# Predictions of a model fitted to DFT for materials that may not exist (not simulated directly)

## Sc9Co3Ge4Bi9Pb2 (Fdd2)
ML-r²SCAN results
ε″ (interband, 5 eV): 8.5

## tetragonal Ir₂TiMg (P4/mmm)
ML-r²SCAN results
ε″ (interband, 5 eV): 13.0

## VRh8In2 (C2/m)
ML-r²SCAN results
ε″ (interband, 5 eV): 5.69

## monoclinic Al₄Ca (Pm)
ML-r²SCAN results
ε″ (interband, 5 eV): 3.71

## tetragonal Ru₄Mo₂Nb₃Mn₂ (P4₂/mnm)
ML-r²SCAN results
ε″ (interband, 5 eV): 14.6

## orthorhombic GaCo₅ (Cmmm)
ML-r²SCAN results
ε″ (interband, 5 eV): 6.05

## tetragonal Tm₃Sb (P4₂/n)
ML-r2SCAN+rVV10 results
ε″ (interband, 5 eV): 7.83

## Sr4Ag (Pm-3m)
ML-r²SCAN results
ε″ (interband, 5 eV): 1.53

## rhombohedral Al₆CuLa₂P₄ (R3̄m)
ML-r²SCAN results
ε″ (interband, 5 eV): 10.9

## trigonal AuRu₂Nb₂ (P3̄m1)
ML-r²SCAN results
ε″ (interband, 5 eV): 12.8

## tetragonal GaPa₅Si₂ (I4/mcm)
ML-r²SCAN results
ε″ (interband, 5 eV): 10.0

## tetragonal Zn₄U₂TaTi₂ (P4̄)
ML-r²SCAN results
ε″ (interband, 5 eV): 7.78

## rhombohedral Al₂Zn₃ (R3̄m)
ML-r²SCAN results
ε″ (interband, 5 eV): 1.41

## hexagonal BiZnRb (P6₃/mmc)
ML-r²SCAN results
ε″ (interband, 5 eV): 5.08

## tetragonal Ru₂CaGeP (I4mm)
ML-r²SCAN results
ε″ (interband, 5 eV): 7.96

## monoclinic Rh₃Pt₂Zn₇La₂ (C2/m)
ML-r²SCAN results
ε″ (interband, 5 eV): 6.34

## Ti3Fe2P6 (Cmmm)
ML-r²SCAN results
ε″ (interband, 5 eV): 12.7

## Ba2Ir3SnSb4 (P-4m2)
ML-r2SCAN+rVV10 results
ε″ (interband, 5 eV): 8.8

## orthorhombic Ag₁₀GaCd₂Al₂Ge (Cmmm)
ML-r²SCAN results
ε″ (interband, 5 eV): 3.57

## monoclinic Nb₂CrS₆ (C2/m)
ML-r2SCAN+rVV10 results
ε″ (interband, 5 eV): 9.5

## TiCo3 (Pm-3m)
ML-r²SCAN results
ε″ (interband, 5 eV): 7.13

## MnPt2Zn (P4/mmm)
ML-r²SCAN results
ε″ (interband, 5 eV): 6.97

## orthorhombic Ni₅Al₂MgP₄ (C222₁)
ML-r²SCAN results
ε″ (interband, 5 eV): 9.8

## tetragonal SnPd₃Ba₂As₄ (P4̄m2)
ML-r2SCAN+rVV10 results
ε″ (interband, 5 eV): 7.79

## tetragonal AlPd₂GaLa (P4/nmm)
ML-r²SCAN results
ε″ (interband, 5 eV): 6.78

## tetragonal Sn₃In₃Pr₅La₅ (I4/mcm)
ML-r²SCAN results
ε″ (interband, 5 eV): 7.46

## orthorhombic Ga₄Ag₃PtLa₂ (Imm2)
ML-r²SCAN results
ε″ (interband, 5 eV): 7.62

## orthorhombic RuNbAs (Pnma)
ML-r²SCAN results
ε″ (interband, 5 eV): 10.5

## rhombohedral Pt₂Ni₄Cu₂InTi (R3m)
ML-r²SCAN results
ε″ (interband, 5 eV): 6.85

## tetragonal RuPd₆Y (P4/mmm)
ML-r²SCAN results
ε″ (interband, 5 eV): 7.40

## YNi2Si3 (I4/mmm)
ML-r²SCAN results
ε″ (interband, 5 eV): 9.9

## monoclinic Mn₃Cr₃P₂ (C2)
ML-r²SCAN results
ε″ (interband, 5 eV): 9.4